In place of calculations or measurements, all entries below give a machine-learned model's estimate of what the named method would yield. Some random noise has been added.

Based on ML-DFT-HSE06, the Eb for neutral defects (energy released on pairing) for the tantalum-nitrogen pair (Ta_In–Nᵢ) in bixbyite In₂O₃ is estimated at 2.1 eV.
For reference, the ML-DFT-HSE06 pairing energy for neutral pair from neutral constituents (energy cost of separating the pair) for an interstitial Nb atom neighboring an interstitial vanadium atom in rutile germanium oxide (#136) is 0.8 eV.
For reference, the ML-DFT-HSE06 pair binding energy for neutral pair from neutral constituents (positive means attraction) for the Ag_Si-B_Si associate in 3C-silicon carbide (No. 216) is about 0.58 eV.
The ML-DFT-HSE06 value of the pair binding energy for neutral defects (energy cost of separating the pair) for Nb on the Sc site paired with Cu at an interstitial site in cubic scandium oxide is -0.08 eV.
